Predictions of a model fitted to DFT for known or invented materials

Formula  Space group  System  Functional  E_f [eV]
Y2Pt3Al9  C2/c  neutral Pt vacancy (VPt), Pt-rich regime  ML-DFT-r2SCAN  4.26